Surrogate-model predictions

ML-predicted HSE06 gives the Te-on-Si substitution directly beside the B-on-Si substitution in 3C-SiC a binding energy for B_Si(-1) + Te_Si(+2) → B_Si–Te_Si(+1) of 1.05 eV.

surrogate HSE06 gives the H_i defect adjacent to one Ti atom in place of a host Hf atom in ferroelectric orthorhombic HfO2 (remark: shallow levels aren't counted) a transition level above valence band (+1/0) of 3.44 eV.